Estimated by a model fitted to DFT

Compound  Theory  Work of separation [J/m²]
TiRu(110) on top of V(100)  surrogate r2SCAN+rVV10  4.4
Li(100) on top of WSi2(101)  surrogate r2SCAN+rVV10  2.31